Within ML-r2SCAN with HSE06 band edges, an Al_Mg center in Li2MgSi (space group P-43m, cubic) (in the growth that favours it most) (remark: further charges may be stable) is found to have a charge-state 0 formation energy (E_F at the VB maximum) of 0.55 eV.

Within ML-r2SCAN, Hf3Ti10Al9Cr5 (space group P63/mcm, hexagonal) is found to have a product of bulk resistivity and mean free path (ρ_0λ) along the optimal axis of 24.0 ×10⁻¹⁶ Ω m².

Within ML-r2SCAN with HSE06 band edges, Sc on In's site in ScInO3 (space group R-3) (in the growth that favours it most) (remark: further charges may be stable) is found to have a charge-state 0 formation energy (E_F at the VB maximum) of 0.02 eV.

Eu2Mn(BO3)2 (space group C2/m, monoclinic) was studied in ML-r2SCAN+U, where its largest sphere-integrated spin magnetic moment equals 6.54 Bohr magnetons.

La3MnAlTe7 (space group P63, hexagonal) (at 300 K) was studied in ML-r2SCAN, where its median free path ℓ of the phonons that carry heat equals 33.1 nm.

Within ML-r2SCAN+U+rVV10, Co9Ti3Si16B2O50 (space group Cm, monoclinic) is found to have a saturation magnetic polarisation J_s of 0.054 T.

CaGa4Se7 (space group Pmn21, orthorhombic) was studied in ML-r2SCAN+rVV10, where its 12 component of the elastic stiffness tensor in Voigt notation equals 15 GPa.

Mn6PdAs2 (space group P-62m, hexagonal) was studied in ML-r2SCAN, where its DOS at the Fermi level (SOC included) equals 0.460 per eV per atom.

Within ML-r2SCAN+rVV10, hexagonal PtSn(10-10) on a monoclinic SrBi2O4(100) substrate is found to have a minimum atom–atom distance between film and substrate of 2.21 Å.

Within ML-r2SCAN, Ag7PdF12 (space group R-3, rhombohedral) is found to have an rms electron group velocity at E_F of 1.00 ×10⁵ m/s.

Y5PdAg2 (space group Pbam, orthorhombic) was studied in ML-r2SCAN, where its L* value equals 77.6.

Within ML-r2SCAN, Ca3La3Sn4 (space group Amm2, orthorhombic) is found to have a product of resistivity and electron mean free path along the least favourable axis of 119 ×10⁻¹⁶ Ω m².

Cs2KGe3BiTe3S5 (space group P213, cubic) was studied in ML-HSE06, where its predicted direct band gap equals 2.50 eV.

NbIrP (space group Pnma, orthorhombic) was studied in ML-r2SCAN, where its small-sphere absorption in water over the 700–1350 nm range equals 3.58 μm²/μm³.

BaCd2V2O8 (space group Pnma, orthorhombic) was studied in ML-r2SCAN shifted to the HSE06 gap, where its refractive index along the c axis at 589 nm equals 2.08.

Within ML-r2SCAN, La2Ni2Sb3Ir2Pt (space group C2/m, monoclinic) is found to have a product of bulk resistivity and mean free path (ρ_0λ) along the optimal axis of 14.8 ×10⁻¹⁶ Ω m².

Sc6Hf2C7 (space group R-3c, rhombohedral) was studied in ML-r2SCAN, where its hyperbolic spectral bandwidth Δ(ħω) equals 0.000 eV.

Within ML-r2SCAN, Cr3Zn7Ga4 (space group C2/m, monoclinic) is found to have a Young's modulus of elasticity of 128 GPa.

Within ML-r2SCAN, Ta3NbMn2 (space group P4/mmm, tetragonal) is found to have a lowest bare plasma energy over all polarisations of 4.03 eV.

an Ir3Se8(101) slab (space group P-42m, tetragonal) was studied in ML-r2SCAN, where its direction-averaged surface stress (tensile positive) equals 0.98 N/m.

Within ML-r2SCAN+rVV10, Mg2CdBi6Se12 (space group Cmcm, orthorhombic) is found to have a 33 component of the elastic stiffness tensor in Voigt notation of 70 GPa.

Within ML-r2SCAN, Pd3TiTe2S2 (space group Cmm2, orthorhombic) is found to have a 11 component of the elastic stiffness tensor in Voigt notation of 56 GPa.

CoFeF6 (space group P-1, triclinic) was studied in ML-r2SCAN+U, where its phonon free energy F_ph(200 K) equals 41.7 meV per atom.

Within ML-r2SCAN+rVV10, Sr6Bi2NC (space group Fm-3m) is found to have a reflectance (λ = 550 nm) of 27.9 %.